Estimates, from a fitted model

Columns: ML-estimated ion-clamped dielectric constant; ML-estimated coefficient of thermal conductivity [W/(m K)]; ML-estimated enthalpy of formation [eV per atom]
Zr0.46Ti0.54PbO3: 5.8 1.77 -2.60
Cs$_2$CoSe$_2$: 3.96 0.84 -1.03
Y$_{0.576}$Sc$_{0.064}$In$_{0.13}$Ga$_{0.23}$N: 6.6 2.45 -1.36
CrPb$_{0.96}$Cd$_{0.04}$O$_4$: 5.4 1.65 -1.60
FeTe$_{0.1}$S$_{0.9}$: 11.0 3.32 -0.51
RbGaO$_2$: 2.90 4.24 -2.14
Cs6Al2Sb3As: 6.0 0.53 -0.60
AgCu2S4P (Pmn21): 6.9 0.81 -0.35